## lanthanum scandium oxide (LaScO3) [Pnma, #62], (100) facet
ML-DFT (r2SCAN) results
E − E_VBM of occupied surface states: 0.280 eV

## C2 N2 O2 Sr1 [C2/c, #15], (001) facet
ML-DFT (r2SCAN) results
E − E_VBM of occupied surface states: 0.198 eV

## Ca1 Hf1 O5 Ti1 [C2/c, #15], (001) facet
ML-DFT (r2SCAN) results
E − E_VBM of occupied surface states: 0.420 eV

## Na1 O6 Si2 V1 [C2/c, #15], (110) facet
ML-r²SCAN+U results
E − E_VBM of occupied surface states: 0.417 eV

## Br1 Ca2 Fe1 O3 [P4/nmm, #129], (101) facet
ML-r²SCAN+U results
E − E_VBM of occupied surface states: 0.318 eV

## Ba2 Mg1 O6 Se1 [Fm-3m, #225], (111) facet
ML-DFT (r2SCAN) results
E − E_VBM of occupied surface states: 0.192 eV

## CaB2S4 [R-3], (01-12) surface
ML-DFT (r2SCAN) results
E − E_VBM of occupied surface states: 0.59 eV

## AsS [P63/mmc], (10-12) surface
ML-DFT (r2SCAN) results
E − E_VBM of occupied surface states: 0.184 eV

## Al1 Cl2 H4 K1 Zn1 [P21/m, #11], (10-1) facet
ML-DFT (r2SCAN) results
E − E_VBM of occupied surface states: 0.297 eV

## Sb3O4Br [P2/c], (210) surface
ML-DFT (r2SCAN) results
E − E_VBM of occupied surface states: 0.201 eV

## SrNb2O6 [Pbam], (120) surface
ML-DFT (r2SCAN) results
E − E_VBM of occupied surface states: 0.316 eV

## As1 O4 P1 [C2221, #20], (001) facet
ML-DFT (r2SCAN) results
E − E_VBM of occupied surface states: 0.348 eV